Estimated by a model fitted to DFT

With surrogate r2SCAN+rVV10, we obtain for body-centered tetragonal In(101) on an orthorhombic Ag3Sn(001) substrate an ideal work of separation (W_sep) of 1.2 J/m^2.

Calculations on B2 HoMg(100) on a cubic CaS(100) substrate with surrogate r2SCAN+rVV10 (remark: this method failed a lab check: work of separation) yield an ideal work of separation (W_sep) of 0.84 J/m^2.

Calculations on cubic SrPd2(111) on a hexagonal Cd(0001) substrate with surrogate r2SCAN+rVV10 yield an ideal work of separation (W_sep) of 1.74 J/m^2.

Calculations on hexagonal LaGa2(0001) on a ferroelectric orthorhombic HfO2(100) substrate with surrogate r2SCAN+rVV10 (remark: this method failed a lab check: work of separation) yield an ideal work of separation (W_sep) of 1.8 J/m^2.

With surrogate r2SCAN+rVV10, we obtain for B20 PdGa(100) on a cubic HfN(100) substrate an ideal work of separation (W_sep) of 2.29 J/m^2.

With surrogate r2SCAN+rVV10, we obtain for P-31m Ta2N(10-10) on P6/mmm NbB2(11-20) an ideal work of separation (W_sep) of 4.2 J/m^2.

Calculations on hexagonal Hf3Al3C5(0001) on a hexagonal AlB2(10-12) substrate with surrogate r2SCAN+rVV10 yield an ideal work of separation (W_sep) of 2.32 J/m^2.

With surrogate r2SCAN+rVV10, we obtain for hexagonal NbN(10-10) on a hexagonal Ti5Si3(10-10) substrate an ideal work of separation (W_sep) of 4.13 J/m^2.